# Machine-learning estimates for real and hypothetical materials (not simulated directly)

ML-r2SCAN+rVV10 predicts that Ba2CuInS4 (space group P21/c) (remark: without LO-TO splitting) has an ω_max(Γ) of 349 1/cm.
ML-r²SCAN predicts that ThTa2N (space group P4/nmm) (remark: without LO-TO splitting) has an ω_max(Γ) of 478 1/cm.
ML-r²SCAN predicts that Cs3Si7Os2Au (space group Cmcm) (remark: without LO-TO splitting) has an ω_max(Γ) of 492 1/cm.
ML-PBEsol+U predicts that Tl3IrF7 (space group Cm) (remark: without LO-TO splitting) has an ω_max(Γ) of 545 1/cm.